# Surrogate-model predictions (not calculations)

Al5O12 (space group C2), at 300 K / ML-r2SCAN+U / κ_lat without phonon-isotope scattering: 10.0 W/(m K)
In₄P₄SZn (space group I-4, no. 82), temperature: 300 / ML-DFT (r2SCAN) / lattice contribution to the thermal conductivity at 300 K (directional average, single isotope per element, r2SCAN + BTE): 20.8 W/(m K)
Al₂Au₃CuGa₂Te₈ (space group P-4, no. 81) / ML-DFT (r2SCAN) / lattice contribution to the thermal conductivity at 300 K (directional average, single isotope per element, r2SCAN + BTE): 0.42 W/(m K)
Ge₅₃Pb (space group F-43m, no. 216) / ML-DFT (r2SCAN) / lattice contribution to the thermal conductivity at 300 K (directional average, single isotope per element, r2SCAN + BTE): 11.4 W/(m K)
FrLiMnSe₂ (space group I-4m2, no. 119), for T = 300 K / ML-r2SCAN+rVV10 / κ_lat without phonon-isotope scattering: 2.12 W/(m K)
GeO₆Sn₂ (space group P4₂/mnm, no. 136), for T = 300 K / ML-DFT (r2SCAN) / κ_lat without phonon-isotope scattering: 27.3 W/(m K)
Ag₂Al₄Ga₃S₁₂Tl (space group P2₁, no. 4), temperature: 300 / ML-DFT (r2SCAN) / lattice contribution to the thermal conductivity at 300 K (directional average, single isotope per element, r2SCAN + BTE): 0.53 W/(m K)
FeRuSnTi (space group F-43m, no. 216), temperature: 300 / ML-DFT (r2SCAN) / lattice contribution to the thermal conductivity at 300 K (directional average, single isotope per element, r2SCAN + BTE): 19.6 W/(m K)
Ag2ZrSe2S (space group C2/m), temperature: 300 / ML-DFT (r2SCAN) / lattice contribution to the thermal conductivity at 300 K (directional average, single isotope per element, r2SCAN + BTE): 0.64 W/(m K)
Fe2GaMoO6 (space group R3), at 300 K / ML-r2SCAN+U / κ_lat without phonon-isotope scattering: 8.9 W/(m K)
N₆OPr₈Te₈Y₄ (space group P2, no. 3), for T = 300 K / ML-DFT (r2SCAN) / κ_lat without phonon-isotope scattering: 1.98 W/(m K)
BeGa4As4Te (space group Cm), temperature: 300 / ML-DFT (r2SCAN) / lattice contribution to the thermal conductivity at 300 K (directional average, single isotope per element, r2SCAN + BTE): 24.4 W/(m K)
S₃Tm₂ (space group C2/m, no. 12) / ML-r2SCAN+rVV10 / lattice contribution to the thermal conductivity at 300 K (directional average, single isotope per element, r2SCAN + BTE): 4.1 W/(m K)
InAl2N3 (space group Cc), at 300 K / ML-DFT (r2SCAN) / κ_lat without phonon-isotope scattering: 56 W/(m K)
AlCa₃Sb₄Sc (space group C2, no. 5) / ML-r2SCAN+rVV10 / lattice contribution to the thermal conductivity at 300 K (directional average, single isotope per element, r2SCAN + BTE): 1.63 W/(m K)
LaO₆SbSi (space group P312, no. 149), for T = 300 K / ML-DFT (r2SCAN) / κ_lat without phonon-isotope scattering: 9.1 W/(m K)